# Estimates from a network trained on simulations for known or invented materials (not calculations)

ML-r2SCAN shifted to the HSE06 gap run on Be1 Na2 Sc6 Te12 Zn1 in #2 finished: estimated absorption onset energy minus bandgap = 0.42 eV